ML-r2SCAN with HSE06 band edges gives a H interstitial (H_i) in MgZrIrIn in F-43m (defect formation energy minimized over growth conditions) (remark: further charges may be stable) a formation energy with the Fermi level at midgap of 1.36 eV.

an ML model of the study of a defect (r2SCAN+rVV10, against HSE06's band edges) predicts that a H interstitial (H_i) in ordered GaSb0.75P0.25 in P-43m (remark: further charges may be stable) has a defect formation energy E_f (E_F at midgap, most favorable chemical potentials) of 1.81 eV.

ML-r2SCAN with HSE06 band edges predicts that a B substitutional on C (B_C) in Sr3Ca3Te2C6 in P-1 (defect formation energy minimized over growth conditions) (remark: further charges may be stable) has a formation energy with the Fermi level at midgap of 0.54 eV.

ML-r2SCAN with HSE06 band edges gives a F substitutional on Se (F_Se) in Ag3PSe4 in Pmn21 (defect formation energy minimized over growth conditions) (remark: further charges may be stable) a formation energy with the Fermi level at midgap of 1.11 eV.